Approximate values from a learned model for real and hypothetical materials (not first-principles results):

| Crystal | Space group | Theory | Electron band mass [m_0] |
|---|---|---|---|
| Ac₃In₅O₁₂ | Ia3̄d | ML-r²SCAN | 0.3 |
| Rb₃WO₃F₃ | R3 | ML-r²SCAN | 2.6 |
| CsGa(SeO₄)₂ | C2/m | ML-r²SCAN | 0.6 |
| Sr₂MnNbO₆ | C2/c | ML-r²SCAN+U | 0.8 |
| K3NaNp2S6 | C2/m | ML-r²SCAN+rVV10 | 14 |
| Cs₄Sr₂SnCl₁₄ | I4/mmm | ML-r²SCAN+rVV10 | 2.4 |
| Cs₂KAu₃Bi₂ | R3̄m | ML-r²SCAN+rVV10 | 0.26 |
| Lu₆TeO₁₂ | R3̄ | ML-r²SCAN | 0.6 |
| Li2MgSiSe4 | I-42m | ML-r²SCAN | 0.5 |
| K3PtI | P-6m2 | ML-r²SCAN+rVV10 | 0.6 |
| K₈As₂Te | R3̄m | ML-r²SCAN+rVV10 | 0.21 |
| NH4Cl | P63mc | ML-r²SCAN+rVV10 | 0.5 |